Estimates, from a fitted model

Table. ML-estimated Debye temperature θ_D [K].
P7Hf3 435
TaZrCrN3 538
Cu3Mo2SeO11 344
ZnSi 408
KFe1.97Co0.03As2 229
RhOs2Si2 331
Al2Mn 527
LaSb2Pt 221
P6/mmm La0.72Al0.28B2 633
BaTi4As4O19 453
GeV 480
GeSbPt 311
Ag3Re 245
ScBr3 165
Nb0.05Zr0.95As1.58Se0.39 352
Lu0.96Hf0.04Fe2 313
P63/mmc IrAl3Zr10 292
LaRuSbLi 226
CuY2SrO5 450
NiBi3Mn 120
RhAl4LaGe2 372
PrRbO2 320
NiAsTe3 186
CrSe0.1S0.9Br 244
Sr4As1.94P0.06O 271
Y6Rh5Cu 257
BaCoSi3 401
Nb0.4Mn2.6 425
VTi2O4 599
Pb2Br 115
In3Ce2ErS10 273
HfSiRh 341